All results below come from a machine-learned surrogate that estimates what the named method would give; none is a calculation or measurement. Some random noise has been added.

Using ML-estimated HSE06, we find that the binding energy (energy released when two neutral defects form a neutral pair) for the 1NN complex of Li occupying one W site with one Sc atom adsorbed on the sheet in ML WSe2 is 5.1 eV.
Estimated segregation energy per atom (most stable interface position minus a position inside the semiconductor) for an interface between CaGe and Si(001) containing substitutional Al (remark: an idealized interface) (ML-estimated r2SCAN): about -0.8 eV.
If ML-estimated r²SCAN+rVV10 is used for Ga(010) in contact with W2C(111) across an interface containing 2.0 atoms/nm² of B (remark: this method has passed no lab check, and failed one on pairs that react), the resulting relaxed work of separation (cost per unit area of detaching the film, with the impurity on the more favourable face) is about 2.6 J m-2.
For the binding energy (positive if they attract) (between neutral defects) for the Cu-Ti pair (Cu_Si–Ti_i) in 4H-SiC, the ML-estimated HSE06 value is about 5.6 eV.
Q: What is the ML-estimated HSE06 Eb (positive = bound) for neutral pair from neutral constituents for a nearest-neighbor F(i)–Nb(i) pair in diamond cubic silicon (No. 227)? A: 1.32 eV.
For the pairing energy for neutral pair from neutral constituents (positive = bound) for a nearest-neighbor Na_{i}–Pd_{i} pair in ferroelectric orthorhombic HfO2, the ML-estimated HSE06 value is 1.7 eV.
In the case of a chlorine–platinum defect pair (Cl_As–Pt_Ga) in CuAu-I ordered In₀.₅Ga₀.₅As (P4̄m2, tetragonal, long-range-ordered alloy), the binding energy of the complex (neutral defects, positive means attraction) from ML-estimated HSE06 is 0.7 eV.
The segregation energy (final minus initial energy as the dopant leaves the semiconductor interior for the best interface site) obtained with ML-estimated r2SCAN for an interstitial F atom at the SiGe(110) face beneath a layer of NbSi2 (remark: an idealized interface) is -1.2 eV.
Going by ML-estimated r2SCAN, the interfacial work of separation (both surfaces relaxed, impurity retained by the one that binds it more strongly) for Bi(0001) on Ti2N(111) with 9.3e14 atoms/cm² of Al where the two meet (remark: not checked against measurements) should be about 0.7 J m-2.
Note that the ML-estimated HSE06 binding energy (neutral defects, isolated defects minus complex) for vanadium substituting for germanium next to strontium substituting for silicon in zinc blende GeSi (an ordered alloy) is 3.07 eV.
The short answer is that the ML-estimated r²SCAN+rVV10 relaxed work of separation (impurity left on the energetically preferred surface) for Rh(111)/Ta-terminated tungsten carbide-structured TaN(0001) with O at 3.8 atoms per nm² between film and substrate (remark: this method has passed no lab check, and failed one on pairs that react) is about 4.0 J m-2.
Within the ML-estimated HSE06 approximation, the pair binding energy (neutral defects, positive if bound) for N on Si's site next to Y on Si's site in diamond cubic Si (Fd-3m) takes the value 3.0 eV.
We consider an interface holding F at an areal density of 10.9 nm^-2 between Cr(110) and Ta2C(0001) (remark: not checked against measurements), for which the ML-estimated r2SCAN relaxed separation energy per unit area is 1.1 J m-2.
The entry for Cl on O's site next to Ni on In's site in bixbyite In2O3 (Ia-3) records the ML-estimated HSE06 binding energy E$_{b}$ (neutral defects, > 0 is attractive) as 0.86 eV.
The binding energy Eb (neutral pair from neutral constituents, positive = bound) that ML-estimated HSE06 assigns to interstitial Mo next to interstitial vanadium in 2H-WS2 (P63/mmc) is 1.66 eV.
Here the interfacial dopant segregation energy for Sc at an interstitial site at the plane of contact between Ti and Si(001) (remark: an idealized interface) is given by ML-estimated r2SCAN as -2.82 eV.
With the ML-estimated r²SCAN+rVV10 functional, the relaxed work of separation (cost per unit area of detaching the film, with the impurity on the more favourable face) for Pt(001) on PdCoO2(01-12) with an amount of B equivalent to 1/4 ML trapped beneath the film (remark: this method has passed no lab check, and failed one on pairs that react) works out to 2.4 J m-2.
